La₂Se (P3̄m1) / ML-r²SCAN+rVV10 / shear modulus G 19 GPa
amorphous SiO2/HfO2 with an oxide layer of 50% Sn and 50% La, at 3.6×10¹⁴ cations/cm² / ML-r2SCAN (remark: a learned potential made the glass; this method failed a lab check; the HfO2 is largely crystalline) / threshold voltage shift ΔV_th -0.36 V
51Bi₂O₃–49Nb₂O₅ glass (mol%) / ML-r²SCAN+rVV10 (remark: a learned potential made the glass) / formation energy -2.2 eV per atom
CaRe9Ru50 (P-62m) / ML-r2SCAN / ω_p 4.2 eV
amorphous Si48Al33Fe19 oxide / ML-r²SCAN+rVV10 (remark: a learned potential made the glass) / elastic modulus (E) 82 GPa
CaY₂Se₄ (Cmcm) / ML-r²SCAN+rVV10 / predicted energy band gap 1.2 eV
Sc₃Ru₂Ag (P4/mmm), single Ag ↔ Ru site swap, charge: 0 / ML-r2SCAN / formation energy of a pair of neighbouring anti-site defects 0.3 eV
Zn₉Cd₃Hg₄Se₄S₁₂ (P2₁), S antisite on the Hg site / ML-HSE06 (remark: further charges may be stable) / trap level E_t − E_v (+/0) 0.5 eV
54.7La₂O₃–34Al₂O₃–11.3SiO₂ glass (mol%) / an ML model of a learned potential / ρ 5.0 g/cm³
lanthanum vanadate (I4₁/amd), Zr-on-La substitution, in the growth environment that most promotes this defect / ML-r²SCAN with HSE06 band edges (remark: further charges may be stable) / formation energy with the Fermi level at midgap -0.1 eV
85.1TiO₂–14.9B₂O₃ glass (mol%) / ML-r²SCAN with HSE06's shift (remark: a learned potential made the glass; this method failed a lab check) / predicted optical band gap E_g from the Tauc plot 4.1 eV
orthorhombic NaAlF₄(010)/tetragonal CuBSe₂(101), coincidence cell 2 / ML-r²SCAN+rVV10 with HSE06 band edges / barrier height for holes going from NaAlF₄ to CuBSe₂ -5.2 eV